Estimates for ideal, clean interfaces

According to surrogate r2SCAN+rVV10, F-43m YPtSb(100) on Fm-3m LuN(100) has a work of separation of 1.22 J/m².

According to surrogate r2SCAN+rVV10, a film of chalcopyrite magnesium germanium phosphide (001) on tetragonal Si3Ge(110) [diamond structure (100)] has a work of separation of 2.24 J/m².

At the surrogate r2SCAN+rVV10 level, Pnma SrHfO3(001) on P63/mmc Al5C3N(0001) shows a work of separation of 1.27 J/m².

At the surrogate r2SCAN+rVV10 level, P63/mmc PdTe(0001) on I4/mmm BaO2(110) (remark: this method failed a lab check: work of separation) shows a work of separation of 0.62 J/m².

According to surrogate r2SCAN+rVV10, a film of cubic LaMg(100) on tetragonal Pt3Ge(101) has a work of separation of 3.72 J/m².

At the surrogate r2SCAN+rVV10 level, a film of rhombohedral antimony(0001) on 3C-Ag(110) shows a work of separation of 1.01 J/m².

At the surrogate r2SCAN+rVV10 level, Fm-3m Li2S(110) on Fm-3m SrF2(110) shows a work of separation of 0.89 J/m².

At the surrogate r2SCAN+rVV10 level, a film of cubic CoGa(110) on tetragonal germanium dioxide (101) (remark: this method failed a lab check: work of separation) shows a work of separation of 1.31 J/m².

According to surrogate r2SCAN+rVV10, a beryllium(0001) coating on zirconium silicate (101) (remark: this method failed a lab check: a work of adhesion's change between two substrates) has a work of separation of 1.19 J/m².

According to surrogate r2SCAN+rVV10, a film of tetragonal AlInAs2(100) [zincblende (110)] on orthorhombic silver copper sulfide (010) has a work of separation of 0.92 J/m².

According to surrogate r2SCAN+rVV10, F-43m BP(100) on F-43m ThNiSn(110) has a work of separation of 2.79 J/m².

At the surrogate r2SCAN+rVV10 level, a film of anti-ThCr2Si2-type La2BiO2(101) on face-centered cubic aluminum(100) shows a work of separation of 1.21 J/m².